Q: What does ML-r²SCAN give for the (100) surface of Sr3Mg2In9 in Immm?
A: The work function is 3.7 eV.

Task: estimate the ML-r²SCAN result for a (021)-oriented surface of Ga2SnPt7 in Cmcm, no. 63.
Answer: work function 5.0 eV

Q: What does ML-r2SCAN+rVV10 give for a (110)-oriented surface of Pd2SrAs2 in I4/mmm, no. 139?
A: The work function is 3.6 eV.

Q: What does ML-r²SCAN give for the (041) surface of CaZr4Rh5 in Cmc21?
A: The work function is 3.3 eV.

Task: estimate the ML-r²SCAN result for a (001)-oriented surface of Y5SiSe5 in C2/m, no. 12.
Answer: work function 4.0 eV

Q: What does ML-r²SCAN give for a (102)-oriented surface of Hf2ScN3 in I4/mcm, no. 140?
A: The work function is 2.0 eV.

Q: What does ML-r²SCAN give for a (001)-oriented surface of Ni3Zn in Pmma, no. 51?
A: The work function is 4.6 eV.

Q: What does ML-r²SCAN give for a (10-110)-oriented surface of AuHf4C2N in R-3m, no. 166?
A: The work function is 3.4 eV.